These calculated values have been blurred a little, so none is exact

polar orthorhombic HfO₂ (space group Pca2₁), arsenic diffusing interstitially, q = +5; approximate HSE06; migration barrier along [0 0 1]: 2.61 eV